Machine-learning estimates, not calculations

ML-predicted r2SCAN+rVV10 gives trigonal Ni2In3 (0001) on a rhombohedral Ga2O3 (0001) substrate (remark: this method failed a lab check: work of separation) a W_sep of 1.29 J/m2.